Machine-learning estimates for real and hypothetical materials

Ag3Sc2AlO6 (space group C2/m, #12) was studied in ML-r²SCAN, where its total (electronic + ionic) dielectric constant equals 11.

N on O's site in KS2O3 (space group Cc) was studied in ML-r2SCAN with HSE06 band edges (remark: further charges may be stable), where its E(0/-) - E_VBM equals 2.2 eV.

(Lu,Pa)O_x-inserted amorphous SiO2/HfO2 (inserted cations: 50% Lu, 50% Pa) was studied in ML-r²SCAN (remark: a learned potential made the glass; this method failed a lab check; the HfO2 is largely crystalline), where its threshold-voltage change (ΔV_TH) equals -0.09 V.

InGaHg2Se5 (space group P21/c, #14) was studied in ML-r2SCAN+U+rVV10, where its predicted band-gap energy equals 0.9 eV.

Within ML-r2SCAN+U and HSE06, Ba3Ga2MoS3O18 (space group P-1) is found to have a high-frequency relative permittivity of 2.9.

Within ML-r²SCAN, the Nb2AlC/CdZnTe2 (110) metal-semiconductor junction is found to have an interfacial energy γ of 0.7 J/m^2.

The (011) surface of La2AgSe (space group Cmcm, #63) was studied in ML-r2SCAN+rVV10, where its γ_surf equals 0.9 J/m^2.

Sc4C2As (space group R-3m, #166) was studied in ML-r²SCAN, where its bulk resistivity at room temperature equals 39 micro-ohm cm.